ML-r2SCAN gives Fe3Mg4 [No. 139] a lowest bulk plasmon energy of 13.0 eV.
ML-r2SCAN predicts that Sc3Pd [Pnma] has an abs. cross section per particle volume (small sphere in water, 700–1350 nm) of 5.48 μm²/μm³.
ML-r2SCAN+rVV10 gives Au2NiAsSe4 [I-4] a wavelength of the reflectance dip of 526 nm.
ML-r2SCAN+rVV10 predicts that RaSr2S3 [No. 71] has an estimated dE_g^dir/d ln V of 2.00 eV.
ML-r2SCAN gives Cu7Rh4Sn [P-1] a ħω_p (max) of 4.16 eV.
ML-r2SCAN gives Mg3Pt12Sn [No. 123] a single-crystal elastic constant C44 of 95.1 GPa.
ML-r2SCAN predicts that CaGa2Sn5Te3 [P3m1] (remark: probably metallic, and in good metals electrons carry most of the heat) has a κL,min of 0.406 W m-1 K-1.
ML-r2SCAN predicts that Fe2Ge3Ga3 [No. 47] has an intensity reflection coefficient at 450 nm of 58.7 %.
ML-r2SCAN gives WSi2P4 [P21/m] an Im ε_inter at ħω = 1.25 eV of 5.12.
ML-r2SCAN+rVV10 shifted to the HSE06 gap gives BaSmMg2CuTe3Se2 [No. 14] (remark: 4f levels left out) an estimated energy difference ΔE (absorption onset minus band gap) of 0.722 eV.
ML-r2SCAN gives Cu6In [R-3m] a vibrational free energy at 600 K of -175 meV atom⁻¹.
ML-r2SCAN+rVV10 predicts that FeAlS3 [No. 36] has a vibrational free energy at 298 K of 15 meV atom⁻¹.
ML-r2SCAN+rVV10 with HSE06 band edges gives As on S's site in ZrP2S6 [Fdd2] (in the growth that favours it most) (remark: further charges may be stable) an energy of formation for net charge +2 with the electron chemical potential at the VBM of 0.47 eV.
ML-r2SCAN predicts that La2Y2NiIr8 [Amm2] has a wavelength of the reflectance dip of 505 nm.
ML-r2SCAN+SOC gives PtGaSe3 [No. 14] a valence-band spin-splitting strength αv of 0.0000 eV Å.
ML-r2SCAN gives Ho2Ca [P63/mmc] an intensity reflection coefficient at 450 nm of 54.2 %.
ML-r2SCAN predicts that CaPt3Al2 [No. 191] has an elastic modulus of 209 GPa.
ML-r2SCAN predicts that ScZnAsO [P4/nmm] has a hole-polaron mass m_pol of 0.52 m_0.
ML-r2SCAN+rVV10 predicts that CsRbCdBr4 [No. 11] has a density of 4.08 g/cm^3.
ML-r2SCAN gives MgFeAlPt [No. 216] a hydrostatic bulk modulus of 122 GPa.
ML-r2SCAN predicts that a neutral Va(O) center in KV6Sn8O24 [No. 12] has a change in net spin moment caused by a single vacancy of 0.093 μB.
ML-r2SCAN predicts that CoIrPd4Pt6 [No. 157] has a transport spin polarization Pt of -3 %.
ML-r2SCAN+rVV10 and r2SCAN gives In7YP8 [F-43m] a maximum longitudinal piezoelectric strain coefficient of 0.9 pC/N.
ML-r2SCAN+rVV10 predicts that the cubic Laves phase PrMg2(111)/CsCl-type HoMg(110) interface has a work function difference (PrMg2 minus HoMg) of -0.45 eV.